Surrogate-model predictions

compound  functional  remark  work of separation [J/m²]
rutile-type IrO$_2$(110)/cubic ScAl$_3$(110)  ML-predicted r2SCAN+rVV10  -  4.04
Pnma Nb2C(011) on Pnma LaYO3(110)  ML-predicted r2SCAN+rVV10  this method failed a lab check: work of separation  2.05
hexagonal LaZn$_5$(0001)/trigonal SrMg$_2$Bi$_2$(0001)  ML-predicted r2SCAN+rVV10  this method failed a lab check: work of separation  1.44
P63/mmc Ru2B3(10-12) on Pnma IrSi(011)  ML-predicted r2SCAN+rVV10  -  3.63